| formula | functional | remark | work of interfacial separation [J m-2] |
|---|---|---|---|
| monoclinic Lu₂SiO₅ (201̄) with a tetragonal SrZnF₄ (001) overlayer | ML-r2SCAN+rVV10 | this method failed a lab check | 1.41 |
| I4/mmm Ba2PbO4(001) on P-3m1 SnSe2(0001) | ML-r2SCAN+rVV10 | this method failed a lab check | 0.38 |
| cubic GaAs (100) with a cubic VN (100) overlayer | ML-r2SCAN+rVV10 | this method failed a lab check | 1.07 |
| Fm-3m Au(111) on P-4m2 InGaAs2(112) [zincblende (110)] | ML-r2SCAN+rVV10 | this method failed a lab check | 1.25 |
| orthorhombic InGaN₂ (010) [wurtzite (10-10)] with a cubic AlAs (110) overlayer | ML-r2SCAN+rVV10 | this method failed a lab check | 1.75 |
| tetragonal ZnGa₂S₄ (100) with a triclinic Nb₂Se₉ (001) overlayer | ML-r2SCAN+rVV10 | this method failed a lab check | 0.34 |
| cubic CaO (100) with a rhombohedral Sb₂Te₃ (0001) overlayer | ML-r2SCAN+rVV10 | this method failed a lab check | 0.33 |
| orthorhombic Si₂N₂O (010) with a cubic ZnGa₂O₄ (111) overlayer | ML-r2SCAN+rVV10 | this method failed a lab check | 2.61 |
| Pm-3m YPt3(110) on P3121 Te(10-10) | ML-r2SCAN+rVV10 | this method failed a lab check | 2.54 |
| P₂S₃ (0001) [R3̄m] with a hexagonal La (0001) overlayer | ML-r2SCAN+rVV10 | this method failed a lab check | 3.03 |
| tetragonal Ca₄P₂O (001) with a cubic CdF₂ (111) overlayer | ML-r2SCAN+rVV10 | this method failed a lab check | 1.18 |
| tetragonal Cu₂HgGeS₄ (001) with a cubic PdCu₃ (111) overlayer | ML-r2SCAN+rVV10 | this method failed a lab check | 1.28 |
| monoclinic ScAl₃N₄ (010) [wurtzite (11-20)] with an orthorhombic LaOS (110) overlayer, fit 2 | ML-r2SCAN+rVV10 | this method failed a lab check | 1.11 |
| orthorhombic BaMgF₄ (010) with a TiO₂ (100) [P4₂/mnm] overlayer | ML-r2SCAN+rVV10 | this method failed a lab check | 0.49 |
| cubic AlP (110) with a rhombohedral B₁₃C₂ (011̄2) overlayer, fit 2 | ML-r2SCAN+rVV10 | this method failed a lab check | 2.46 |
| cubic CdTe (111)B with a cubic Nb (110) overlayer | ML-r2SCAN+rVV10 | this method failed a lab check | 2.29 |